At the ML-DFT (r2SCAN) level, GaZrAsP in P6$_{3}$mc shows an enthalpy of formation of -0.81 eV per atom. According to ML-DFT (r2SCAN), In$_{2}$KF$_{6}$ in F$\bar{4}$3m has an enthalpy of formation of -2.68 eV per atom. According to ML-DFT-PBEsol, Ni$_{2}$V$_{9}$Ge$_{10}$As$_{6}$ in Cmmm has an enthalpy of formation of -0.36 eV per atom. At the ML-r2SCAN+rVV10 level, Al$_{2}$P$_{4}$S$_{13}$ in P3m1 shows an enthalpy of formation of -0.47 eV per atom.